1. CsCuO(110)/Bi₂GeTe₄(0001) heterostructure: ML-r2SCAN+rVV10 with HSE06 band edges valence offset (film less substrate) 0.5 eV
2. Sb₂Se₃(100)/GdScO₃(110) heterostructure: ML-r2SCAN+rVV10 with HSE06 band edges (remark: 4f levels left out) valence offset (film less substrate) 1.7 eV
3. LiI(110)/cubic ZnS(110) heterostructure: ML-r2SCAN+rVV10 with HSE06 band edges valence offset (film less substrate) 0.1 eV
4. P-3m1 BaMg2Sb2(0001) on Pnma BaCl2(001): ML-r2SCAN+rVV10 with HSE06 band edges valence offset (film less substrate) 3.9 eV
5. AlGaN₂(100) [wurtzite (11-20)]/As₂Se₃(010) heterostructure: ML-r2SCAN+rVV10 with HSE06 band edges valence offset (film less substrate) -1.0 eV
6. ZnGa₂O₄(110)/SrZnF₄(001) heterostructure: ML-r2SCAN+rVV10 with HSE06 band edges valence offset (film less substrate) 2.1 eV
7. GaSb(110)/CdTe(110) heterostructure: ML-r2SCAN+rVV10 with HSE06 band edges valence offset (film less substrate) 0.9 eV
8. GeSb₂Te₄(0001)/BaGeF₆(101̄0) heterostructure: ML-r2SCAN+rVV10 with HSE06 band edges valence offset (film less substrate) 6.0 eV
9. PdSe₂(001)/Si(100) heterostructure: ML-r2SCAN+rVV10 with HSE06 band edges valence offset (film less substrate) 0.4 eV
10. P-31m PbSb2O6(10-11) on R3m InSe(0001): ML-r2SCAN+rVV10 with HSE06 band edges valence offset (film less substrate) -1.4 eV
11. Nd₂S₃(101)/rhombohedral BaTiO₃(112̄0) heterostructure: ML-r2SCAN+rVV10 with HSE06 band edges (remark: 4f levels left out) valence offset (film less substrate) 2.1 eV
12. AuI(001)/SrGd₂O₄(001) heterostructure: ML-r2SCAN+rVV10 with HSE06 band edges (remark: 4f levels left out) valence offset (film less substrate) 1.2 eV
13. SrF₂(110)/TiS₃(001) heterostructure: ML-r2SCAN+rVV10 with HSE06 band edges valence offset (film less substrate) -2.8 eV
14. LaLuO₃(001)/CaMg₂N₂(0001) heterostructure: ML-r2SCAN+rVV10 with HSE06 band edges valence offset (film less substrate) -2.3 eV
15. MgGeP₂(001)/Bi₂SiO₅(100) heterostructure: ML-r2SCAN+rVV10 with HSE06 band edges valence offset (film less substrate) 2.1 eV
16. Ba₃In₂O₆(001)/hexagonal MoS₂(0001) heterostructure: ML-r2SCAN+rVV10 with HSE06 band edges valence offset (film less substrate) 0.1 eV